Approximate values: calculated results with some random noise added.

Next is Ca interstitial migration in rutile SnO2 (q=+2), where approximate hybrid DFT (HSE06) puts the migration energy along [0 0 1] at 0.1 eV.
System: As interstitial migration in zircon-type HfSiO4 (q=+3); functional: approximate hybrid DFT (HSE06); 3D migration barrier: 1.3 eV.
Note on La interstitial migration in zinc-blende BAs (q=+3) (remark: r2SCAN's barrier changed by -0.31 eV from the smaller supercell to the larger, so it may not be converged in the cell's size; The final single points moved r2SCAN's barrier by +0.19 eV, so it depends on the k-points, or on which electronic state a run finds): 3D migration barrier with approximate DFT (r2SCAN) is 2.0 eV.
Modelling diffusion of O-site N via O vacancies in corundum Al2O3 (q=-1) (remark: At the highest saddle the closed shell isn't the lowest electronic state) with approximate DFT (r2SCAN), one finds that the 3D migration barrier is about 5.41 eV.
Note on Zr migration by the interstitial mechanism in GaSb (F-43m, zinc-blende, charge +1, unpaired electrons: 3) (remark: If the spin changes on the way, to 1 unpaired electrons, the barrier in r2SCAN could be as low as 1.47 eV): 3D migration barrier with approximate DFT (r2SCAN) is about 1.79 eV.
Modelling C interstitial migration in ordered zinc-blende InGaAs2 (q=+2) with approximate DFT (r2SCAN), one finds that the E_mig within the (0 0 1) plane is about 0.83 eV.
The predicted migration energy along [0 0 1] for diffusion of Zr-site Sc via Zr vacancies in monoclinic ZrO2 (q=-5) (remark: The guest and the vacancy have formal charges of one sign, so they may repel, and be kept together only by the definition), using approximate DFT (r2SCAN), is 2.28 eV.
With the approximate hybrid DFT (HSE06) functional, the E_mig within the (1 0 0) plane for Co interstitial migration in monoclinic ZrO2 (q=+3, unpaired electrons: 2) (remark: If the spin changes on the way, to 4 unpaired electrons, the barrier in r2SCAN could be as low as 2.93 eV) works out to 2.64 eV.
With exchange and correlation described by approximate hybrid DFT (HSE06), the E_mig within the (0 0 1) plane for Si interstitial migration in corundum Al2O3 (q=0) is about 2.0 eV.
For Al interstitial migration in 4H-SiC (q=+3), we find the approximate DFT (r2SCAN) E_mig within the (0 0 1) plane to be about 2.70 eV.
Result for Pd interstitial migration in tetragonal SrTiO3 (q=+2), approximate DFT (r2SCAN) level, 3D migration barrier: about 3.26 eV.
Approximate DFT (r2SCAN) puts the migration energy along [1 0 -1] for Ge migration by the vacancy mechanism in TiSi2 (Fddd, C54, on Ti's site, paired with a vacancy of Ti) at about 2.99 eV.
The E_mig within the (0 0 1) plane for Ca interstitial migration in hexagonal BN (q=+2), according to approximate hybrid DFT (HSE06), is 0.5 eV.
